Estimates from a network trained on simulations:

We ran ML-r2SCAN meta-GGA on the (11-20) surface of InP (space group P63mc) (from the bulk band edges) and found that its ionization potential (IP) is 5.34 eV.

We ran ML-r2SCAN meta-GGA on CdCa₂O₃(101̄0) surface (space group No. 186) (from the bulk band edges) and found that its ionization potential (IP) is 4.64 eV.

When Cu₂CaSiTeSe₃(0 1 0) surface (space group No. 8) (from the bulk band edges) is calculated with ML-HSE06 hybrid DFT, the ionization potential (IP) is 5.63 eV.

When the (100) surface of Ca2InRuO6 (space group P21/c) (from the bulk band edges) is calculated with ML-HSE06 hybrid DFT, the ionization potential (IP) is 6.67 eV.

We ran ML-r2SCAN meta-GGA on the (10-12) surface of Rb3MgScHfO6 (space group P-6c2) (from the bulk band edges) and found that its ionization potential (IP) is 3.67 eV.

We ran ML-r2SCAN meta-GGA on BaHf₄P₆O₂₄(011̄2) surface (space group No. 148) (from the bulk band edges) and found that its ionization potential (IP) is 8.19 eV.

We ran ML-HSE06 hybrid DFT on WAgSbO₆(0001) surface (space group No. 163) (from the bulk band edges) and found that its ionization potential (IP) is 6.38 eV.

We ran ML-r2SCAN+rVV10 on the (101) surface of InSbS3 (space group Pnma) (from the bulk band edges) and found that its ionization potential (IP) is 5.76 eV.

When the (22-43) surface of NaBiSe2 (space group R-3m) (from the bulk band edges) is calculated with ML-r2SCAN meta-GGA, the ionization potential (IP) is 5.04 eV.

When NaH₃As₂O₇(0 0 1) surface (space group No. 12) (from the bulk band edges) is calculated with ML-HSE06 hybrid DFT, the ionization potential (IP) is 8.53 eV.

When the (001) surface of Na(UO3)F (space group P21/m) (from the bulk band edges) is calculated with ML-r2SCAN meta-GGA, the ionization potential (IP) is 6.97 eV.

We ran ML-HSE06 hybrid DFT on the (11-20) surface of Ga3P6N13 (space group R3m) (from the bulk band edges) and found that its ionization potential (IP) is 7.47 eV.